Compound & Symmetry & Method & Remark & Result \\
\hline
monolayer Sb2Te3 on ZrTe2 & - & ML-r2SCAN+rVV10 & - & unrelaxed interfacial cleavage energy 0.3 J m-2 \\
amorphous Ni70Si30 oxynitride with 34% N & - & ML-r2SCAN+rVV10 & a learned potential made the glass & elastic modulus (E) 111 GPa \\
SiO2/HfO2 (amorphous, oxide dipole layer with Nd/Te = 75/25) & - & ML-r2SCAN & a learned potential made the glass; this method failed a lab check; the HfO2 is largely crystalline & ΔV_th -0.55 V \\
monoclinic Au3CuTb3 & C2/m, #12 & ML-r2SCAN & - & bulk resistivity at room temperature 61 μΩ-cm \\